Rough figures, taken from calculations and perturbed at random

{"formula": "wurtzite ZnO", "case": "1NN complex of Mg occupying one Zn site with a single O vacancy", "xc": "approximate HSE06", "location of ε(+2/0) above the valence band edge [eV]": 1.82}
{"formula": "zinc-blende InP", "sg": "F-43m", "case": "Be_In-H_i pair", "xc": "approximate HSE06", "pair binding energy (Be_In(-1) + H_i(+1) → Be_In–H_i(0)) [eV]": 1.39}
{"formula": "Ge", "sg": "Fd-3m", "case": "vacancy-mediated nitrogen diffusion, diamond-cubic, on Ge's site, paired with a vacancy of Ge, charge -2, unpaired electrons: 1", "xc": "approximate r2SCAN", "remark": "The search reached its limit of time before it had tried every likely hop, so a lower path is likelier than usual; r2SCAN's barrier changed by +0.30 eV from the smaller supercell to the larger, so it may not be converged in the cell's size; At the lowest form or the saddle a carrier is only weakly bound, and spreads over much of the supercell", "activation energy for migration (in all three dimensions) [eV]": 2.89}
{"formula": "wurtzite GaN", "case": "As_N substitution beside Al at a Ga site", "xc": "approximate HSE06", "binding energy (positive if they attract) (between neutral defects) [eV]": -0.37}
{"formula": "4H-SiC", "sg": "P63mc", "case": "Cl_C-H_i pair", "xc": "approximate HSE06", "binding energy (positive if they attract) (Cl_C(+2) + H_i(-1) → Cl_C–H_i(+1)) [eV]": 1.86}
{"formula": "quartz-type GeO2", "case": "F on O's site next to Hf on Ge's site", "xc": "approximate HSE06", "remark": "F_O–Hf_Ge(-1) has rearranged away from the named sites", "complex binding energy with E_F at the conduction band's bottom [eV]": 0.67}
{"formula": "BN", "sg": "F-43m", "case": "C at a site normally held by B adjacent to a single B vacancy", "xc": "approximate HSE06", "binding energy (attraction positive) for C_B(+1) + v_B(0) → C_B–v_B(+1) [eV]": -0.06}
{"formula": "silicon", "case": "nearest-neighbour configuration of the Au_Si substitutional defect and the Sn-on-Si substitution", "xc": "approximate HSE06", "remark": "at or just beyond a band edge in HSE06", "ε(+2/+1) − E_V [eV]": 0.58}